Estimated by a model fitted to DFT

crystal	functional	remark	interfacial work of separation [J/m²]
P6₃/mmc SrIn₂P₂(0001)/P4₂/nmc ZrO₂(101) stack	ML-estimated r2SCAN+rVV10	-	1.03
P6₃/mmc Ru(0001)/Pnma Ca₂Si(001) stack	ML-estimated r2SCAN+rVV10	this method failed a lab check: work of separation	2.52
Pa-3 PdAs₂(110)/Fm-3m HfO₂(110) stack	ML-estimated r2SCAN+rVV10	this method failed a lab check: work of separation	0.88
Fm-3m Ni(111)/Pm-3m HoHg(110) stack	ML-estimated r2SCAN+rVV10	-	3.12
P4₂/ncm AuBr(001)/I4/mcm SrS₂(001) stack	ML-estimated r2SCAN+rVV10	-	0.2
R-3m PtTe(0001)/Pnma BaCu₂S₂(101) stack	ML-estimated r2SCAN+rVV10	this method failed a lab check: work of separation	0.64
Sc-ended aluminium diboride-type ScB₂(11−21) with a Pd(001) overlayer	ML-estimated r2SCAN+rVV10	this method has passed no lab check, and failed one on pairs that react	3.87
Ibam Ti₆Ge₅(011)/P-3m1 Ta₂C(0001) stack	ML-estimated r2SCAN+rVV10	-	3.83
P6₃/mmc Be(0001)/Pmmn Ag₃Sn(001) stack	ML-estimated r2SCAN+rVV10	-	1.7
WSi-ended W5Si3-type W₅Si₃(110) with a Ti(0001) overlayer	ML-estimated r2SCAN+rVV10	this method has passed no lab check, and failed one on pairs that react	5.01
Pnma SrRuO₃(100)/Pnma YScO₃(001) stack	ML-estimated r2SCAN+rVV10	this method failed a lab check: work of separation	3.34
Pbca HfO₂(010)/Cmc2₁ Zn₂PN₃(100) stack	ML-estimated r2SCAN+rVV10	-	2.98
Cmcm NbB(010)/P6₃/mmc GaSe(0001) stack	ML-estimated r2SCAN+rVV10	this method failed a lab check: work of separation	1.6
B-type pentoxide-type Ta₂O₅(111) with an Al(111) overlayer	ML-estimated r2SCAN+rVV10	this method failed a lab check: a work of adhesion's change between two substrates	1.03
R-3m RbLaSe₂(10-14)/F-43m BN(110) stack	ML-estimated r2SCAN+rVV10	-	0.39
P6/mmm YB₂(10-10)/Pm-3m NdHg(100) stack	ML-estimated r2SCAN+rVV10	-	3.9
Cmcm TiSi₂(021)/Fm-3m Co₂MnGe(100) stack	ML-estimated r2SCAN+rVV10	-	4.33
Pm-3m SrMg(100) on P63/mmc MoTe2(0001)	ML-estimated r2SCAN+rVV10	this method failed a lab check: work of separation	0.92
P63/mmc Sr(10-10) on Pm-3m Ni3Si(111)	ML-estimated r2SCAN+rVV10	-	2.25
Im-3m Nb(100)/Pnnm CaCl₂(100) stack	ML-estimated r2SCAN+rVV10	this method failed a lab check: work of separation	0.65
P6/mmm LaZn₅(0001)/Fm-3m K₂S(111) stack	ML-estimated r2SCAN+rVV10	this method failed a lab check: work of separation	0.75
Cmce Ga(111) on Pm-3m TiRu(110)	ML-estimated r2SCAN+rVV10	-	3.42
Pmc2₁ ScAlN₂(110) [wurtzite (10-10)]/Fm-3m NaBr(100) stack	ML-estimated r2SCAN+rVV10	-	0.55
P4/mmm TiAl(101) on Fm-3m HoS(100)	ML-estimated r2SCAN+rVV10	-	1.68